Predictions of a model fitted to DFT for possibly hypothetical materials (not calculations).

crystal; symmetry; case; theory; remark; result
Si3Sn4Ge2S12; C2/m; N-on-S substitution (N_S); ML-HSE06; further charges may be stable; (0/-1) CTL above the VBM 0.24 eV
AuAg2PS4; Fmm2; interstitial H atom (H_i); an ML model of the study of a defect (r2SCAN+rVV10, against HSE06's band edges); further charges may be stable; ΔE_f of the defect at midgap under optimal growth conditions for its formation 1.49 eV
niobium copper chromium oxide (Nb7Cu16CrO32); C2; -; ML-r2SCAN+U; -; B_0 106 GPa
scandium cadmium oxide (Sc2CdO); Pmmn; -; ML-r2SCAN, quasi-harmonic to first order; -; average linear CTE at room temperature (r2SCAN) 11.9 ppm/K
crystalline Hf3NbN4 on amorphous HfO2 with 2 O/nm² between them; -; -; ML-r2SCAN; a learned potential made the glass; unrelaxed W_sep 4.48 J/m²
KSc5Se8; C2/m; -; ML-r2SCAN; -; m_h 0.60 mₑ
I4/mmm K2MgH4(001) on I4/mcm Co2B(110), fit 3; -; -; ML-r2SCAN+rVV10; this method failed a lab check; work of interfacial separation 1.53 J/m²
iron niobium selenide (Fe3NbSe4); P-4; temperature: 300 K; ML-r2SCAN; -; κ_L (isotopically pure) 3.9 W/(m·K)
Cu(001) on LaGaO3(120) (orthorhombic perovskite structure); -; -; ML-r2SCAN+rVV10; this method failed a lab check; work of separation (WoS) 1.22 J/m²
Ge5Se; Imm2; (101)-oriented surface; ML-RPBE; -; DFT-RPBE adsorption energy E_ads of H -0.18 eV
a-Ge30As27Se43 (at.%); -; -; an ML model of a learned potential; -; mass per unit volume 4.45 g/cc
titanium iron cobalt phosphide (Ti3Fe5Co10P9); Amm2; -; ML-r2SCAN; -; estimated VBM–CBM gap 0.00 eV
cesium gallium telluride (CsGaTe2); I-42d; -; ML-DD-RSH-CAM with spin-orbit coupling; -; estimated VBM–CBM gap 2.47 eV
cesium strontium cadmium telluride (Cs2SrCd3Te7); F-43m; -; ML-r2SCAN; -; B_0 22.3 GPa
K3CoU2S6; I-42m; -; ML-r2SCAN+rVV10; -; Drude plasma frequency 0.59 eV
In0.5625Al0.4375As0.9375P0.0625/ZnS1−xSex (x = 0.9375) heterojunction, (001) orientation, at the in-plane lattice constant of In0.625Ga0.375As; -; -; ML-HSE06 + spin-orbit coupling; this method failed a lab check; ΔE_c (second layer relative to the first layer) 0.08 eV
SrMn3(P2O7)2; P21/c; at 300 K; ML-r2SCAN+U; -; κ_L (isotopically pure) 2.37 W/(m·K)
TlAgSc2Se4; R-3m; (11-20) surface; ML-r2SCAN; -; IP 5.23 eV
Si1−xGex (x = 0.71875)/ZnxMg1−xS (x = 0.125) heterojunction, (001) orientation, at the in-plane lattice constant of Ge; -; -; ML-HSE06 + spin-orbit coupling; this method failed a lab check; ΔE_c (second layer relative to the first layer) 0.38 eV
Be(0001) on KCl(110) (rock salt structure); -; -; ML-r2SCAN+rVV10; this method failed a lab check; work of separation (WoS) 0.27 J/m²
NiLa6Ge2S14; P3; -; ML-r2SCAN; without LO-TO splitting; top zone-centre optical mode 424 1/cm
a-HfSiO4–HfMo interface; -; -; ML-r2SCAN; a learned potential made the glass; unrelaxed W_sep 2.69 J/m²
SiP homobilayer; -; -; ML-r2SCAN+rVV10; this method failed a lab check; interlayer separation energy 0.255 J/m²
a-Al2O3–AlCr interface; -; -; ML-r2SCAN; "a learned potential made the glass; this method failed a lab check"; effective work function 3.64 eV